| Crystal | Symmetry | Method | Minimum plasma frequency [eV] |
|---|---|---|---|
| monoclinic Sr<sub>3</sub>PdGe<sub>3</sub> | C2/m | ML-r²SCAN | 1.42 |
| CaMgRh2Ga | Imm2 | ML-r²SCAN | 3.82 |
| Y2CoAuSi4 | Amm2 | ML-r²SCAN | 2.76 |
| rhombohedral Ba<sub>8</sub>Hf<sub>8</sub>Sc<sub>3</sub>InGa<sub>2</sub> | R3 | ML-r²SCAN | 0.89 |
| tetragonal Ba<sub>3</sub>Mg<sub>2</sub> | P4/mmm | ML-r²SCAN | 1.90 |
| MgIr2Sn | R3m | ML-r²SCAN | 3.98 |
| rhombohedral Y<sub>3</sub>AsPd<sub>3</sub>Au<sub>3</sub>S<sub>9</sub> | R-3m | ML-r²SCAN | 0.93 |
| orthorhombic Sr<sub>5</sub>Ga<sub>2</sub>N<sub>4</sub> | Cmce | ML-r²SCAN | 0.53 |
| trigonal Hf<sub>4</sub>CAs<sub>2</sub>P | P-3m1 | ML-r²SCAN | 2.32 |
| LaYCoGa | Amm2 | ML-r²SCAN | 1.90 |
| trigonal BaScCu<sub>2</sub>Sb<sub>2</sub> | P-3m1 | ML-r²SCAN+rVV10 | 1.34 |
| Y3Ti8ZnN10 | Pnma | ML-r²SCAN+rVV10 | 1.92 |
| tetragonal Y<sub>3</sub>NiPt<sub>2</sub> | P4/mmm | ML-r²SCAN | 5.63 |
| tetragonal Y<sub>2</sub>ScZn<sub>7</sub> | P-4m2 | ML-r²SCAN | 3.47 |
| Ti3V3Au2 | Pmm2 | ML-r²SCAN | 1.66 |
| monoclinic Zn<sub>3</sub>In<sub>6</sub>Cu<sub>11</sub>Ni<sub>2</sub> | C2/m | ML-r²SCAN | 5.74 |
| monoclinic La<sub>2</sub>GaSn<sub>2</sub> | C2/m | ML-r²SCAN | 1.11 |
| orthorhombic Sr<sub>8</sub>Au<sub>2</sub>Ga<sub>3</sub> | Cmmm | ML-r²SCAN | 1.74 |
| hexagonal Sc<sub>4</sub>AuAlC<sub>2</sub> | P-6m2 | ML-r²SCAN | 1.05 |
| O5Fe6Ge | Immm | ML-r²SCAN | 0.94 |
| La15In4Ga | P4/mmm | ML-r²SCAN | 3.04 |
| Ba2Sr3Cd15Ge10 | C2/m | ML-r²SCAN | 1.01 |
| tetragonal Ir<sub>5</sub>SiB<sub>2</sub> | I4/mcm | ML-r²SCAN | 3.19 |
| monoclinic Zr<sub>6</sub>C<sub>5</sub> | C2/m | ML-r²SCAN | 3.18 |